Estimates, from a fitted model

# ML-estimated band gap energy [eV]; ML-estimated melting temperature T_m [kelvin]; ML-estimated highest zone-centre phonon frequency [cm⁻¹]; ML-estimated thermal conductivity [W/(m K)]; ML-estimated formation enthalpy [eV/atom]
Cr0.75Mn0.25CN2 = 2.26 1300 1800 6.4 -0.19
LiLa2NbSe6 = 0.87 1400 310 0.74 -1.6
Ba3In2TeO9 = 3.08 2000 730 4.0 -2.4
CaZnSeO = 3.46 1600 580 3.0 -2.0
Na0.96K0.04F = 10.85 1200 280 10 -3.0
RbCd2BCl2O3 = 4.89 1000 1300 1.8 -1.9
Li2CdGeSe4 = 2.20 1000 370 2.1 -0.9
Na0.495Cs0.005GePb1.75S4 = 2.05 1000 420 0.62 -0.59
Rb6Be4C6O19 = 6.67 960 1500 1.8 -2.1
NaYTa5BiO16 = 3.69 1800 910 1.6 -2.9
Rb2ZrBr6 = 3.41 1000 230 0.58 -1.9
FeV(TeO4)2 = 2.09 1000 880 2.0 -1.6
Y5.187Cu1.1487Ag0.0733Se7.591 = 1.69 1700 230 1.3 -1.9
Cd0.9In0.1S = 2.45 1500 310 4.3 -0.76
Pm-3m SnI3H6NO = 2.08 530 2500 0.76 -0.56
Cs0.2Na3.8MgSn2Se6 = 1.95 960 280 0.62 -1.0
PbBrCl0.06F0.94 = 3.96 790 300 0.55 -1.7
CaYb2S4 = 2.52 1900 320 2.1 -2.3
Ama2 SrAgSbSe4 = 1.49 940 240 0.53 -0.75
Pnma CoV2WO8 = 1.51 1500 950 2.4 -2.2
Sr8.007Ge2.0021Si0.0409Bi7.949Se24 = 0.71 1200 230 0.46 -1.1
Al0.7Ga0.3P = 2.44 2000 450 27 -0.71
Nd10Se12.6S1.4O = 2.11 1800 290 1.1 -2.3
Yb3IO4 = 3.26 2200 530 3.3 -3.3
Tm2Zr3Co2O11 = 2.82 2100 750 2.6 -3.2
CsH2(IO3)3 = 4.11 590 1500 0.78 -0.73
La2Ga0.3201Al0.0099SbS5 = 1.88 1400 380 0.9 -1.7
PrZnTe4P5O19 = 4.12 1100 1100 1.6 -2.1
AlH6SCl3O2 = 6.04 390 2900 1.3 -1.2
SnSi3 = 0.86 1200 480 30 0.03
NaEuSiS4 = 1.88 1200 530 1.6 -1.5
Cd0.71Mg0.29Te = 2.06 1200 250 2.0 -0.66